Task: estimate the ML-r²SCAN+rVV10 result for amorphous (Al2O3)0.86(In2O3)0.14 (remark: a learned potential made the glass).
Answer: E-modulus 153 GPa

Task: estimate the ML-r²SCAN result for Ti alloyed with La (T = 550 K).
Answer: free energy of solute segregation to grain boundaries -0.44 eV

Task: estimate the ML-r²SCAN result for SrLa35Zr14Tl7Ag4 in Pbam.
Answer: plasma energy 1.56 eV

Task: estimate the ML-r²SCAN result for Ta3W in contact with amorphous ZrO2 (remark: a learned potential made the glass).
Answer: W_sep (unrelaxed) 3.71 J/m^2

Q: What does ML-r²SCAN+rVV10 with HSE06 band edges give for HfTe3 (10-1)/TiO2 (100) (P42/mnm) (remark: this method failed a lab check)?
A: The barrier height ΦBn is 0.44 eV.

Q: What does ML-r²SCAN give for NiTi on amorphous SiO2 (remark: a learned potential made the glass)?
A: The W_sep (unrelaxed) is 2.22 J/m^2.

Q: What does ML-r²SCAN give for NbCo2Ga on top of Ga2AsP (001)?
A: The specific interface energy γi is 1.50 J/m^2.

Task: estimate the ML-r²SCAN result for the (0001) surface of ordered Sr0.5Ba0.5O2 in R3 (from the bulk band edges).
Answer: IP 3.86 eV

Task: estimate the ML-r²SCAN+rVV10 result for the Pt3Te4 (0001)/Ba4Sb2O (001) interface (remark: this method failed a lab check).
Answer: work of separation 0.58 J/m^2

Q: What does an ML model of a learned potential give for amorphous 72.6SiO2·22.9Ta2O5·4.5Y2O3?
A: The density ρ is 4.16 g/cm³.

Task: estimate the ML-HSE06 result for the (110) surface of BaCa(YO3)F in Cmmm (from the bulk band edges).
Answer: IP 4.78 eV

Task: estimate the ML-r²SCAN result for Ca3Ti in contact with amorphous Al2O3, with 4.5 interfacial O atoms per nm² (remark: a learned potential made the glass; this method failed a lab check).
Answer: metal gate effective work function 3.20 eV